Task: estimate the ML-r²SCAN result for the (130) face of SrTi$_4$N$_6$ (strontium titanium nitride) [Cmcm].
Answer: ionization potential (IP) 3.90 eV

Task: estimate the ML-r²SCAN result for the (101) surface of CuCdGaS3 [C2221].
Answer: ionization potential (IP) 5.44 eV

Q: What does ML-r²SCAN give for the Ca$_8$Zn$_8$(AsO$_4$)$_7$(PO$_4$)F$_8$(100) surface [C2]?
A: The ionization potential (IP) is 6.77 eV.

Q: What does ML-r2SCAN+rVV10 give for the Mg$_2$Zn$_3$SeTe$_4$(001) surface [Cm]?
A: The ionization potential (IP) is 5.81 eV.